Machine-learning estimates, not calculations

YZn(111)/Y5Ge3(10-10) interface by estimated r2SCAN+rVV10 → separation work 2.32 J/m^2
MnPd(110)/MgTe(10-10) interface by estimated r2SCAN+rVV10 (remark: this method failed a lab check: work of separation) → separation work 1.21 J/m^2
Ta(100)/NbTe4(110) interface by estimated r2SCAN+rVV10 → separation work 2.63 J/m^2
Sb(0001) on Nb2O5(111) (B-type pentoxide structure) by estimated r2SCAN+rVV10 (remark: this method failed a lab check: a work of adhesion's change between two substrates) → ideal work of separation (W_sep) 0.31 J/m^2
Au(111) on LaScO3(100) (orthorhombic perovskite structure) by estimated r2SCAN+rVV10 (remark: this method failed a lab check: a work of adhesion's change between two substrates) → ideal work of separation (W_sep) 0.93 J/m^2
CuS2(100)/tetragonal BaTiO3(100) interface by estimated r2SCAN+rVV10 (remark: this method failed a lab check: work of separation) → separation work 0.71 J/m^2
C2/m Pt3Si(10-1) on P-3m1 Ni2In3(0001) by estimated r2SCAN+rVV10 → separation work 2.85 J/m^2
Pt2Ge3(001)/BaSe(100) interface by estimated r2SCAN+rVV10 (remark: this method failed a lab check: work of separation) → separation work 0.72 J/m^2
LaCuO3(11-20)/Pd3S(001) interface by estimated r2SCAN+rVV10 → separation work 1.82 J/m^2
Sn(100)/PrMg(110) interface by estimated r2SCAN+rVV10 → separation work 1.86 J/m^2
P42/mnm RuO2(100) on P42/m PdS(001) by estimated r2SCAN+rVV10 (remark: this method failed a lab check: work of separation) → separation work 0.82 J/m^2
AuZn(110)/Er2O2Se(01-11) interface by estimated r2SCAN+rVV10 (remark: this method failed a lab check: work of separation) → separation work 0.97 J/m^2
CaMoO4(001)/ZnGeP2(100) interface by estimated r2SCAN+rVV10 → separation work 0.61 J/m^2
WB2(0001)/Nb2C(100) interface by estimated r2SCAN+rVV10 → separation work 4.79 J/m^2
NiSb(10-10)/Tm(0001) interface by estimated r2SCAN+rVV10 → separation work 2.9 J/m^2
NiSi(001)/NiSi2(111) interface by estimated r2SCAN+rVV10 → separation work 2.59 J/m^2